hexagonal Nb₃CoSe₈ [P6̄m2] by ML-r2SCAN+rVV10 → d ln M/d ln V 1.27
monoclinic V₃NiO₈ [C2] by ML-r2SCAN+U → d ln M/d ln V -0.03
trigonal RuIrTaPaZr₂ [P3m1] by ML-r²SCAN → d ln M/d ln V 4.95
hexagonal Sn₄Co₆La [P6̄m2] by ML-r²SCAN → d ln M/d ln V 1.22
orthorhombic Ir₅Fe₂Ge [Pbam] by ML-r²SCAN → d ln M/d ln V 0.62
monoclinic CoY₂Sb [P2₁/m] by ML-r²SCAN → d ln M/d ln V 1.23
orthorhombic Mn₂CaB₄ [Immm] by ML-r²SCAN → d ln M/d ln V 1.56
tetragonal CoV₂Ge [P4/mmm] by ML-r²SCAN → d ln M/d ln V 2.38
WMoC [P31m] by ML-r²SCAN → d ln M/d ln V 5.70
triclinic PbCu₂AgF₈ [P1̄] by ML-r²SCAN → d ln M/d ln V 0.05
tetragonal KMnSe₃N₃ [P4̄m2] by ML-r²SCAN → d ln M/d ln V 0.27
monoclinic MnCsF₅ [C2/c] by ML-r2SCAN+U → d ln M/d ln V 0.04
monoclinic MnTi₆Ge [C2/m] by ML-r²SCAN → d ln M/d ln V 4.68
orthorhombic Ni₉Fe₃Tl₆Eu₂ [Pmmm] by ML-r²SCAN → d ln M/d ln V 0.25
triclinic MnMo₂O₁₀ [P1̄] by ML-r2SCAN+rVV10 → d ln M/d ln V 0.10
monoclinic CuNi₄Mn [C2/m] by ML-r²SCAN → d ln M/d ln V 0.70
monoclinic Mo₂Nb₂C₃ [C2/m] by ML-r²SCAN → d ln M/d ln V 5.17
hexagonal CrNbAu₂S₄ [P6̄m2] by ML-r²SCAN → d ln M/d ln V 0.72
orthorhombic Zn₂Mn₇La₂Ba₂S₁₁O₈ [Cmmm] by ML-r2SCAN+U → d ln M/d ln V 0.23
tetragonal Si₂RuIr [P4/mmm] by ML-r²SCAN → d ln M/d ln V 2.34
orthorhombic CuPbPrS₃ [Pnma] by ML-r²SCAN (remark: 4f moments left out) → d ln M/d ln V 0.21
trigonal SnNi₇O₁₆ [P3̄m1] by ML-r2SCAN+U → d ln M/d ln V 0.26
trigonal LiCrSe₂O₆ [P3] by ML-r2SCAN+U → d ln M/d ln V 0.06
rhombohedral Mn₃ZnO₇ [R3̄] by ML-r2SCAN+U → d ln M/d ln V 0.25